# ML estimates for known or invented materials

P-1 HfZrO4(001) [baddeleyite (001)] on Pca21 CoAsS(010) | ML-r2SCAN+rVV10 (remark: this method failed a lab check) | work of separation: 1.11 J/m²
cubic GeTe(110)/Nd2O2Se(01-11) | ML-r2SCAN+rVV10 (remark: this method failed a lab check) | work of separation: 0.49 J/m²
Be(0001)/SrO2(001), coincidence cell 2 | ML-r2SCAN+rVV10 (remark: this method failed a lab check) | work of separation: 4.53 J/m²
Fm-3m PbS(111) on I4/mmm TiAl3(112) | ML-r2SCAN+rVV10 (remark: this method failed a lab check) | work of separation: 0.87 J/m²
Amm2 BaTiO3(100) on I41/amd Sn(110) | ML-r2SCAN+rVV10 (remark: this method failed a lab check) | work of separation: 0.78 J/m²
DyCl3(001)/Y3TaO7(010) | ML-r2SCAN+rVV10 (remark: this method failed a lab check) | work of separation: 0.82 J/m²
ZrH2(101)/RbTbSe2(0001) | ML-r2SCAN+rVV10 (remark: this method failed a lab check) | work of separation: 0.18 J/m²
YB6(111)/SnO2(100), coincidence cell 2 | ML-r2SCAN+rVV10 (remark: this method failed a lab check) | work of separation: 2.09 J/m²
NbGa3(001)/Al(111) | ML-r2SCAN+rVV10 (remark: this method failed a lab check) | work of separation: 2.53 J/m²
TiAl3(101)/CdZnTe2(001) [zincblende (100)] | ML-r2SCAN+rVV10 (remark: this method failed a lab check) | work of separation: 1.47 J/m²
Cr2AlC(10-10)/SrZrN2(10-14) | ML-r2SCAN+rVV10 (remark: this method failed a lab check) | work of separation: 1.26 J/m²
Sr2SnS4(100)/YAg(100), coincidence cell 4 | ML-r2SCAN+rVV10 (remark: this method failed a lab check) | work of separation: 2.80 J/m²
WSe2(0001)/CdP2(010) | ML-r2SCAN+rVV10 (remark: this method failed a lab check) | work of separation: 0.32 J/m²
Fm-3m TbAs(100) on P-4m2 InGaAs2(112) [zincblende (110)] | ML-r2SCAN+rVV10 (remark: this method failed a lab check) | work of separation: 0.71 J/m²
Cmce P(010) on I41/amd YSi2(001) | ML-r2SCAN+rVV10 (remark: this method failed a lab check) | work of separation: 0.58 J/m²
Nb21S8(110)/Mg2PN3(100) | ML-r2SCAN+rVV10 (remark: this method failed a lab check) | work of separation: 2.13 J/m²